Estimates, from a fitted model

# ML-estimated melting point [K]; ML-estimated volume per atom [Å³]; ML-estimated room-temperature thermal conductivity [W/m·K]; ML-estimated characteristic Debye temperature [K]; ML-estimated shear modulus G [GPa]
NdInS3 (neodymium indium sulfide) is 1441 22.2 1.1 280 31
SNO3 is 289 13.97 2.3 240 7.8
orthorhombic EuCdSnS4 (europium cadmium tin sulfide) (Ama2) is 1252 25.2 1.2 220 19
Sr2GaSiN is 1349 23.0 2.2 330 36
cesium hexabromobismuthate(III) is 865 42.3 0.29 110 5.7
intermetallic LaCu4Pt is 1375 15.95 28 260 36
intermetallic Y4Bi3 is 2018 28.7 1.3 200 32
Rb3SmCl6 (rubidium samarium chloride) is 1065 35.6 0.8 160 7.6
Tm2Si2S7 is 1462 22.4 1.9 280 25
Cs3TbI6 (cesium terbium iodide) is 992 51.1 0.43 98 5.1